* monolayer SnSe on graphite: ML-r2SCAN+rVV10 ideal work of separation (unrelaxed) 0.35 J/m2
* monolayer ZrS3 on PdTe2: ML-r2SCAN+rVV10 ideal work of separation (unrelaxed) 0.29 J/m2
* Au (111)/1L MoTe$_2$: ML-r2SCAN+rVV10 ideal work of separation (unrelaxed) 0.77 J/m2
* monolayer MoTe2 on Al(111): ML-r2SCAN+rVV10 ideal work of separation (unrelaxed) 0.43 J/m2
* Ta (100)/1L HfS$_2$: ML-r2SCAN+rVV10 ideal work of separation (unrelaxed) 2.90 J/m2
* CoSi$_2$ (111)/1L BiOI: ML-r2SCAN+rVV10 ideal work of separation (unrelaxed) 0.28 J/m2
* IrTe$_2$/1L ZrNCl: ML-r2SCAN+rVV10 ideal work of separation (unrelaxed) 0.22 J/m2
* NbC (100)/1L PtSe$_2$: ML-r2SCAN+rVV10 ideal work of separation (unrelaxed) 1.00 J/m2
* monolayer GaTe on Ni(111): ML-r2SCAN+rVV10 ideal work of separation (unrelaxed) 1.14 J/m2
* Mg (0001)/1L GeS: ML-r2SCAN+rVV10 ideal work of separation (unrelaxed) 0.69 J/m2
* ZrSiSe/1L PdSe$_2$: ML-r2SCAN+rVV10 ideal work of separation (unrelaxed) 0.27 J/m2
* monolayer phosphorene on Bi(0001): ML-r2SCAN+rVV10 ideal work of separation (unrelaxed) 0.36 J/m2
* Mo (110)/1L HfS$_2$: ML-r2SCAN+rVV10 ideal work of separation (unrelaxed) 2.07 J/m2
* Ru (0001)/1L PdSe$_2$: ML-r2SCAN+rVV10 ideal work of separation (unrelaxed) 3.44 J/m2
* ZrSiTe/1L h-BN: ML-r2SCAN+rVV10 ideal work of separation (unrelaxed) 0.25 J/m2
* PtTe$_2$/1L h-BN: ML-r2SCAN+rVV10 ideal work of separation (unrelaxed) 0.25 J/m2